Properties predicted by machine learning.

Formula; Symmetry; Case; Theory; Remark; Result
PrFe3TcSe3F28; P1; -; ML-hybrid DFT (HSE06); -; high-frequency relative permittivity 2.32
monoclinic SrFeCr2O8; C2/m; -; ML-r2SCAN+U; -; hole effective mass m_h* 6.1 mₑ
monoclinic Ca3PtGe3; C2/m; neutral vacancy on the Pt sublattice, platinum-rich environment; ML-DFT (r2SCAN); -; E_f 2.61 eV
tetragonal Y2TiNi4Ge3; P-4m2; (102) face; ML-DFT-PBEsol; -; surface energy γ 1.70 J m⁻²
triclinic Al4Cu3MoSe8O32; P-1; -; ML-DFT (r2SCAN); -; m_e* 19.8 mₑ
VPt3 on AlGaN2(000-1); -; -; ML-r2SCAN with HSE06 band edges; this method failed a lab check; electron barrier height 2.30 eV
monoclinic TlMgB5O10; P2_1/c; absolute temperature 300 K; ML-DFT (r2SCAN); -; k_L (no isotope scattering) 3.6 W/mK
Ba(AsF6)F; P-1; Se on F's site; ML-r2SCAN with HSE06 band edges; further charges may be stable; transition level ε(0/−) measured from the VBM 4.19 eV
rhombohedral K2S; R3; -; ML-r2SCAN+rVV10; without LO-TO splitting; maximum zone-center phonon frequency (no LO-TO splitting) 193 cm^-1
3C-SiC (110)–V3Pd interface; -; -; ML-r2SCAN with HSE06 band edges; this method failed a lab check; electron barrier height 0.34 eV
rhombohedral Y8Pt3PTe4; R-3m; -; ML-r2SCAN+rVV10; -; E_form -1.50 eV per atom
calcium fluoride (110) (fluorite structure) with a ruthenium aluminide (110) overlayer; -; -; ML-r2SCAN+rVV10 with HSE06 band edges; -; electron barrier height 3.91 eV